- Rb3PaPu2S6 in C2/m: ML-r2SCAN+rVV10 resistivity–mean free path product along the best axis 97 ×10⁻¹⁶ Ω m²
- CMgZn2Al2 in P-3m1: ML-DFT (r2SCAN) resistivity–mean free path product along the best axis 12 ×10⁻¹⁶ Ω m²
- CaCrB in C2/m, monoclinic: ML-DFT (r2SCAN) resistivity–mean free path product along the best axis 15 ×10⁻¹⁶ Ω m²
- ZrNiRhCu in Pmmm, orthorhombic: ML-DFT (r2SCAN) resistivity–mean free path product along the best axis 30 ×10⁻¹⁶ Ω m²
- Ba6O5F in C2/m: ML-r2SCAN+rVV10 resistivity–mean free path product along the best axis 32 ×10⁻¹⁶ Ω m²
- Sr2AuZn3Sn4 in P-4m2, tetragonal: ML-DFT (r2SCAN) resistivity–mean free path product along the best axis 17 ×10⁻¹⁶ Ω m²
- Ni4BiIr4 in I4/mmm, tetragonal: ML-DFT (r2SCAN) resistivity–mean free path product along the best axis 9 ×10⁻¹⁶ Ω m²
- La3Bi7 in Immm, orthorhombic: ML-r2SCAN+rVV10 resistivity–mean free path product along the best axis 19 ×10⁻¹⁶ Ω m²
- CuPdS2Br2 in P42/mmc, tetragonal: ML-r2SCAN+rVV10 resistivity–mean free path product along the best axis 20 ×10⁻¹⁶ Ω m²
- YSiPO in P4/nmm: ML-DFT (r2SCAN) resistivity–mean free path product along the best axis 19 ×10⁻¹⁶ Ω m²
- Sc10Al9Cu5 in C2/m: ML-DFT (r2SCAN) resistivity–mean free path product along the best axis 17 ×10⁻¹⁶ Ω m²
- Y8PdAu2 in R3m, rhombohedral: ML-DFT (r2SCAN) resistivity–mean free path product along the best axis 35 ×10⁻¹⁶ Ω m²
- Pd6Cu5Te in Immm: ML-DFT (r2SCAN) resistivity–mean free path product along the best axis 14 ×10⁻¹⁶ Ω m²
- Ba4Zn3In2Sn2 in P-62m, hexagonal: ML-DFT (r2SCAN) resistivity–mean free path product along the best axis 26 ×10⁻¹⁶ Ω m²
- Y2Ir4GeBi3 in P-4m2, tetragonal: ML-DFT (r2SCAN) resistivity–mean free path product along the best axis 17 ×10⁻¹⁶ Ω m²
- NbCu3Al9 in C2/m, monoclinic: ML-DFT (r2SCAN) resistivity–mean free path product along the best axis 15 ×10⁻¹⁶ Ω m²
- Ti2Zn5Pb in Pbam: ML-DFT (r2SCAN) resistivity–mean free path product along the best axis 15 ×10⁻¹⁶ Ω m²
- GdRh5 in Pm, monoclinic: ML-DFT (r2SCAN) resistivity–mean free path product along the best axis 7 ×10⁻¹⁶ Ω m²
- Sc3GaO in Imma, orthorhombic: ML-DFT (r2SCAN) resistivity–mean free path product along the best axis 20 ×10⁻¹⁶ Ω m²
- La2Zn2Cd in P4/mbm, tetragonal: ML-DFT (r2SCAN) resistivity–mean free path product along the best axis 14 ×10⁻¹⁶ Ω m²
- BaAl8Co6Ge3Ru in P-3m1: ML-DFT (r2SCAN) resistivity–mean free path product along the best axis 16 ×10⁻¹⁶ Ω m²
- Ti3Fe2In in P4/mmm: ML-DFT (r2SCAN) resistivity–mean free path product along the best axis 12 ×10⁻¹⁶ Ω m²
- La5AlTe4 in I4/m, tetragonal: ML-r2SCAN+rVV10 resistivity–mean free path product along the best axis 26 ×10⁻¹⁶ Ω m²
- UCuGa in P63/mmc, hexagonal: ML-DFT (r2SCAN) resistivity–mean free path product along the best axis 18 ×10⁻¹⁶ Ω m²
- Ti5AlSb3 in Cmcm: ML-DFT (r2SCAN) resistivity–mean free path product along the best axis 23 ×10⁻¹⁶ Ω m²
- V4WMn in P4/mmm, tetragonal: ML-DFT (r2SCAN) resistivity–mean free path product along the best axis 6.2 ×10⁻¹⁶ Ω m²
- Sb3Cu7Zn2 in R-3m, rhombohedral: ML-DFT (r2SCAN) resistivity–mean free path product along the best axis 15 ×10⁻¹⁶ Ω m²
- MgAuW11 in C2/m, monoclinic: ML-DFT (r2SCAN) resistivity–mean free path product along the best axis 14 ×10⁻¹⁶ Ω m²
- Sc2Sn in P4/nmm: ML-DFT (r2SCAN) resistivity–mean free path product along the best axis 25 ×10⁻¹⁶ Ω m²
- Ti4Mn4IrPt6Rh in C2/m, monoclinic: ML-DFT (r2SCAN) resistivity–mean free path product along the best axis 17 ×10⁻¹⁶ Ω m²
- NiIr2Pt12 in I4/mcm, tetragonal: ML-DFT (r2SCAN) resistivity–mean free path product along the best axis 7 ×10⁻¹⁶ Ω m²
- Ti4Al3V8Zn3Ga6 in P4/mmm, tetragonal: ML-DFT (r2SCAN) resistivity–mean free path product along the best axis 21 ×10⁻¹⁶ Ω m²